- MoCoGa [I4mm]: ML-DFT (r2SCAN) absorption cross section per unit volume of a small sphere in water from 700 to 1350 nm 3.52 μm²/μm³
- NiZn6 [Cmmm]: ML-DFT (r2SCAN) absorption cross section per unit volume of a small sphere in water from 700 to 1350 nm 4.27 μm²/μm³
- Y4CdSi2IrPt2 [Immm]: ML-DFT (r2SCAN) absorption cross section per unit volume of a small sphere in water from 700 to 1350 nm 5.93 μm²/μm³
- SrPd2Si2 [I4/mmm]: ML-DFT (r2SCAN) absorption cross section per unit volume of a small sphere in water from 700 to 1350 nm 5.54 μm²/μm³
- ScBePtIn [F-43m]: ML-DFT (r2SCAN) absorption cross section per unit volume of a small sphere in water from 700 to 1350 nm 4.90 μm²/μm³
- HgSb2 [P-3m1]: ML-r²SCAN+rVV10 absorption cross section per unit volume of a small sphere in water from 700 to 1350 nm 2.35 μm²/μm³
- Ba6SrLaY9S19 [P4/mbm]: ML-r²SCAN+rVV10 absorption cross section per unit volume of a small sphere in water from 700 to 1350 nm 27.6 μm²/μm³
- Zintl phase NaTl: ML-DFT (r2SCAN) absorption cross section per unit volume of a small sphere in water from 700 to 1350 nm 3.46 μm²/μm³
- La4InNS2 [Cmcm]: ML-r²SCAN+rVV10 absorption cross section per unit volume of a small sphere in water from 700 to 1350 nm 10.6 μm²/μm³
- Ti7V6 [R-3m]: ML-DFT (r2SCAN) absorption cross section per unit volume of a small sphere in water from 700 to 1350 nm 3.66 μm²/μm³
- Ni2PdSb [Cmcm]: ML-DFT (r2SCAN) absorption cross section per unit volume of a small sphere in water from 700 to 1350 nm 5.90 μm²/μm³
- Sc6CuIn2 [P-62m]: ML-DFT (r2SCAN) absorption cross section per unit volume of a small sphere in water from 700 to 1350 nm 6.50 μm²/μm³
- Au8La3Rh [P4/mmm]: ML-DFT (r2SCAN) absorption cross section per unit volume of a small sphere in water from 700 to 1350 nm 5.72 μm²/μm³
- Y14AlAg3Pd3Rh4 [P4/mmm]: ML-DFT (r2SCAN) absorption cross section per unit volume of a small sphere in water from 700 to 1350 nm 7.13 μm²/μm³
- In7Pb3 [C2/m]: ML-DFT (r2SCAN) absorption cross section per unit volume of a small sphere in water from 700 to 1350 nm 1.76 μm²/μm³
- Ba3Ga4Al4 [Immm]: ML-DFT (r2SCAN) absorption cross section per unit volume of a small sphere in water from 700 to 1350 nm 5.21 μm²/μm³